Estimates, from a fitted model

# ML-estimated electron affinity [electronvolts]; ML-estimated bulk modulus [gigapascals]; ML-estimated fundamental band gap [electron volts]; ML-estimated volume per atom [Å³ per atom]; ML-estimated thermal conductivity [W/(m K)]
CRb$_{6}$NSnBr$_{3}$: 1.4 14 1.98 35.3 0.493
Hf6Mg3Be6N14: 2.1 200 2.72 9.80 6.8
ordered Mg$_{0.5}$Zn$_{0.5}$Te$_{0.5}$Se$_{0.5}$: 3.4 51 2.79 27.2 3.46
GeH$_{5}$CCl$_{3}$N$_{2}$: 3.2 11 4.11 14.71 1.30
Zr0.744Sn0.186S2 [P-3m1]: 5.1 40 1.67 22.5 3.75
Zr$_{0.99}$Hf$_{0.01}$I$_{3}$: 4.3 15 0.72 38.0 1.54
SnRbCl$_{3}$: 2.7 17 3.45 32.2 0.65
Pt$_{0.873}$Fe$_{0.097}$S$_{2}$: 4.9 52 0.90 18.36 27.1
Sr$_{0.2}$Hg$_{0.8}$Te: 4.2 37 0.55 32.2 0.424
Os$_{0.85}$Re$_{0.15}$Br$_{3.23}$: 5.3 15 0.88 28.1 1.17
Mg2Zn6P2Se11: 3.8 46 2.30 23.2 1.50
SnH$_{5}$CN$_{2}$Cl$_{3}$: 3.4 11 3.42 15.35 1.09
H$_{6}$PdCNCl$_{3}$: 3.9 14 2.69 13.06 1.43
K2Si2Cd3S8: 3.1 29 3.26 24.6 1.02
CdH$_{4}$C$_{3}$SBrO$_{3}$: 2.9 15 3.85 13.34 1.30
Ga$_{2}$P$_{0.9}$Sb$_{0.1}$As: 4.0 79 1.82 21.8 11.0